Surrogate-model predictions

| compound | symmetry | case | method | remark | result |
|---|---|---|---|---|---|
| monoclinic HfO2 | - | migration of the Be_Hf–V_Hf pair, q = -6 | estimated DFT-HSE06 | - | migration barrier 1.86 eV |
| diamond cubic Si | - | palladium-silicon pair (Pd_Si–Si_i) | estimated DFT-HSE06 | shallow levels aren't counted | trap level Et − Ev (2+/+) 0.15 eV |
| α-Al2O3 | - | nickel-selenium pair (Ni_Al–Se_O) | estimated DFT-HSE06 | shallow levels aren't counted | trap level Et − Ev (0/−) 2.81 eV |
| monoclinic ZrO2 | P21/c | Hf on Zr's site next to interstitial Mn | ML-predicted DFT-HSE06 | shallow levels aren't counted | trap level Et − Ev (0/−) 4.54 eV |
| 2H-AlN | - | arsenic-rhenium pair (As_N–Re_Al) | surrogate DFT-HSE06 | shallow levels aren't counted | trap level Et − Ev (+/0) 3.33 eV |
| diamond-cubic Ge | - | antimony-chromium pair (Sb_Ge–Cr_i) | surrogate DFT-HSE06 | - | pairing energy (energy cost of separating the pair) for (Sb_Ge-Cr_i)²⁺ from Sb_Ge⁺ + Cr_i⁺ -0.18 eV |
| monoclinic HfZrO4 | Pc, #7 | oxygen-silicon pair (O_Hf–Si_Hf), alloy with ordered site occupancy | ML-DFT-HSE06 | - | pairing energy (energy cost of separating the pair) for (O_Hf-Si_Hf)⁶⁻ from O_Hf⁴⁻ + Si_Hf²⁻ 0.29 eV |
| low quartz (SiO2) | - | zinc-vacancy pair (Zn_Si–V_O) | ML-predicted DFT-HSE06 | - | pairing energy (energy cost of separating the pair) for Fermi level in the middle of the gap 2.29 eV |
| ordered zinc-blende InGaAs2 | - | migration of the silicon interstitial, q = 0 | ML-predicted DFT-HSE06 | - | migration barrier 0.56 eV |
| C-type Y2O3 | - | germanium-tin pair (Ge_Y–Sn_Y) | estimated DFT-HSE06 | - | pairing energy (energy cost of separating the pair) for (Ge_Y-Sn_Y)²⁻ from Ge_Y⁻ + Sn_Y⁻ 0.25 eV |
| β-Ga2O3 | - | migration of the tungsten interstitial, q = +2 | ML-DFT-HSE06 | - | migration barrier 1.35 eV |
| zinc-blende BAs | - | migration of the tellurium interstitial, q = 0 | surrogate DFT-r2SCAN | - | migration barrier 1.7 eV |
| 4H-SiC | P63mc | vacancy of Si next to interstitial Cu | ML-estimated DFT-HSE06 | - | pairing energy (energy cost of separating the pair) for (V_Si-Cu_i)⁺ from V_Si⁰ + Cu_i⁺ 1.94 eV |
| beta-Si3N4 | P6_3/m, #176 | silver-iodine pair (Ag_Si–I_N) | ML-predicted DFT-HSE06 | shallow levels aren't counted | trap level Et − Ev (0/−) 2.68 eV |
| cubic In2O3 | - | barium-zinc pair (Ba_In–Zn_In) | ML-predicted DFT-HSE06 | shallow levels aren't counted | trap level Et − Ev (+/0) 0.65 eV |
| hexagonal GaN | - | aluminum-chromium pair (Al_Ga–Cr_i) | surrogate DFT-HSE06 | shallow levels aren't counted | trap level Et − Ev (+/0) 2.77 eV |
| rutile GeO2 | P42/mnm | K on Ge's site next to W on Ge's site | ML-predicted DFT-HSE06 | - | pairing energy (energy cost of separating the pair) for (K_Ge-W_Ge)⁺ from K_Ge⁻ + W_Ge²⁺ 1.45 eV |
| hexagonal La2O3 | P-3m1, #164 | iron-nitrogen pair (Fe_La–N_O) | ML-DFT-HSE06 | shallow levels aren't counted | trap level Et − Ev (0/−) 2.41 eV |
| rutile SnO2 | P42/mnm | Ag on Sn's site next to Si on Sn's site | ML-estimated DFT-HSE06 | - | pairing energy (energy cost of separating the pair) for (Ag_Sn-Si_Sn)²⁻ from Ag_Sn²⁻ + Si_Sn⁰ 0.72 eV |
| TiO2 | I41/amd | Te migration by the interstitial mechanism, anatase, charge +6 | ML-estimated DFT-r2SCAN | - | migration barrier 2.35 eV |
| cubic InP | F-43m, #216 | oxygen-scandium pair (O_P–Sc_In) | ML-DFT-HSE06 | - | pairing energy (energy cost of separating the pair) for Fermi level at the conduction band minimum 0.4 eV |
| BN | F-43m | Be on B's site next to Li on B's site | estimated DFT-HSE06 | - | pairing energy (energy cost of separating the pair) for (Be_B-Li_B)⁰ from Be_B⁻ + Li_B⁺ 0.92 eV |